# Surrogate-model predictions

Task: estimate the ML-r2SCAN+rVV10 result for R-3 MnTiO3(10-14) on P6/mmm NbAu2(10-10) (remark: this method failed a lab check).
Answer: separation work 2.8 J m-2